Estimated by a model fitted to DFT

With ML-estimated r2SCAN+rVV10, we obtain for a trigonal Ti6O(10-10)/rhombohedral nickel carbide (01-12) stack an interface separation energy of 5.77 J/m^2.
Calculations on a tetragonal pentaniobium trisilicide (100)/cubic yttrium nitride (100) stack with ML-estimated r2SCAN+rVV10 (remark: this method failed a lab check: work of separation) yield an interface separation energy of 2.36 J/m^2.
With ML-estimated r2SCAN+rVV10, we obtain for a tetragonal molybdenum monoboride (001)/tin selenide (100) (Pnma) stack (remark: this method failed a lab check: work of separation) an interface separation energy of 1.04 J/m^2.
With ML-estimated r2SCAN+rVV10, we obtain for an orthorhombic ruthenium diboride (110)/monoclinic Bi2In4S9(001) stack (remark: this method failed a lab check: work of separation) an interface separation energy of 1.75 J/m^2.
With ML-estimated r2SCAN+rVV10, we obtain for a cubic TmMg(110)/cubic ZrRh3(111) stack an interface separation energy of 3.63 J/m^2.
With ML-estimated r2SCAN+rVV10, we obtain for an α-Co2Si(100)/orthorhombic Pd7Se4(010) stack an interface separation energy of 3.39 J/m^2.
Calculations on Fd-3m Ti2C(111) on P-3m1 La2O2S(0001) with ML-estimated r2SCAN+rVV10 (remark: this method failed a lab check: work of separation) yield an interface separation energy of 2.2 J/m^2.
Calculations on an orthorhombic Cu3Sn(100)/cubic Laves phase NdPt2(111) stack with ML-estimated r2SCAN+rVV10 yield an interface separation energy of 2.76 J/m^2.
With ML-estimated r2SCAN+rVV10, we obtain for a cubic ruthenium aluminide (111)/orthorhombic TlAgTe(001) stack (remark: this method failed a lab check: work of separation) an interface separation energy of 2.36 J/m^2.
With ML-estimated r2SCAN+rVV10, we obtain for a rhombohedral magnesium titanate (0001)/high-temperature hexagonal barium aluminate (0001) stack an interface separation energy of 2.64 J/m^2.
With ML-estimated r2SCAN+rVV10, we obtain for CuPd(110) on OsO2(110) (rutile structure) (remark: this method has passed no lab check, and failed one on pairs that react) a work of interfacial separation per unit area of 1.87 J/m^2.
With ML-estimated r2SCAN+rVV10, we obtain for a D0a Cu3Al(100)/tin selenide (100) (Pnma) stack (remark: this method failed a lab check: work of separation) an interface separation energy of 0.92 J/m^2.
With ML-estimated r2SCAN+rVV10, we obtain for P-3m1 MgCl2(0001) on Fm-3m LiBr(110) an interface separation energy of 0.15 J/m^2.
With ML-estimated r2SCAN+rVV10, we obtain for a marcasite-type nickel diantimonide (101)/cubic ceria(111) stack (remark: this method failed a lab check: work of separation) an interface separation energy of 0.7 J/m^2.
With ML-estimated r2SCAN+rVV10, we obtain for I4/mmm KAgO(101) on R-3c Ga2O3(01-12) an interface separation energy of 1.07 J/m^2.
With ML-estimated r2SCAN+rVV10, we obtain for a tetragonal PaAs2(001)/hexagonal tantalum diboride (10-11) stack an interface separation energy of 1.57 J/m^2.
With ML-estimated r2SCAN+rVV10, we obtain for a cubic HoTl(100)/cubic Mg3NF3(100) stack (remark: this method failed a lab check: work of separation) an interface separation energy of 1.25 J/m^2.
Calculations on P4/mmm MnIr(110) on Immm RbO(001) with ML-estimated r2SCAN+rVV10 (remark: this method failed a lab check: work of separation) yield an interface separation energy of 0.42 J/m^2.
Calculations on a cubic SrMg(110)/cubic tantalum nitride (100) stack with ML-estimated r2SCAN+rVV10 yield an interface separation energy of 1.53 J/m^2.
Calculations on Cmcm Zr3AlN(001) on Cmcm LaRh(001) with ML-estimated r2SCAN+rVV10 yield an interface separation energy of 2.58 J/m^2.
Calculations on a tetragonal Cr5B3(101)/trigonal tantalum hemicarbide (01-11) stack with ML-estimated r2SCAN+rVV10 yield an interface separation energy of 5.16 J/m^2.
With ML-estimated r2SCAN+rVV10, we obtain for a trigonal Ni2In3(10-10)/cubic silicon(111) stack (remark: this method failed a lab check: work of separation) an interface separation energy of 2.64 J/m^2.
Calculations on a hexagonal close-packed lutetium(10-10)/CsCl-type HoRh(110) stack with ML-estimated r2SCAN+rVV10 yield an interface separation energy of 2.84 J/m^2.
With ML-estimated r2SCAN+rVV10, we obtain for a cubic PtAl(110)/tetragonal Nb5Se4(110) stack an interface separation energy of 1.6 J/m^2.
Calculations on a Cu3Au-type HfIr3(100)/cubic yttrium dihydride (110) stack with ML-estimated r2SCAN+rVV10 yield an interface separation energy of 3 J/m^2.
Calculations on a cubic Laves phase ScNi2(100)/cubic ruthenium aluminide (100) stack with ML-estimated r2SCAN+rVV10 yield an interface separation energy of 4.85 J/m^2.
With ML-estimated r2SCAN+rVV10, we obtain for barium(110)/hafnium silicate (100) (zircon type) (remark: this method failed a lab check: a work of adhesion's change between two substrates) a work of interfacial separation per unit area of 0.89 J/m^2.
Calculations on cerium(111)/zirconia(101) (tetragonal zirconia structure) with ML-estimated r2SCAN+rVV10 (remark: this method failed a lab check: a work of adhesion's change between two substrates) yield a work of interfacial separation per unit area of 1.72 J/m^2.
Calculations on an orthorhombic Ir2Si(010)/monoclinic scandium niobate (110) stack with ML-estimated r2SCAN+rVV10 (remark: this method failed a lab check: work of separation) yield an interface separation energy of 1.19 J/m^2.
With ML-estimated r2SCAN+rVV10, we obtain for Ir(111) on VC(001) (rock salt structure) (remark: this method has passed no lab check, and failed one on pairs that react) a work of interfacial separation per unit area of 3.09 J/m^2.
Calculations on a cubic copper(I) iodide (100)/cubic aluminum antimonide (110) stack with ML-estimated r2SCAN+rVV10 yield an interface separation energy of 0.42 J/m^2.
With ML-estimated r2SCAN+rVV10, we obtain for Pm-3m PrHg(111) on Pm-3m TaIr3(100) an interface separation energy of 3.76 J/m^2.